Neural-network predictions for possibly hypothetical materials (not calculations).

Task: estimate the ML-r²SCAN+SOC result for Ag2CuPO4 in P21/m.
Answer: VB spin splitting 0.00 meV